Estimated by a model fitted to DFT

At the surrogate HSE06 level, cobalt migration by the interstitial mechanism in BN [P63/mmc] (hexagonal, charge 0) shows an activation energy for migration of 0.14 eV.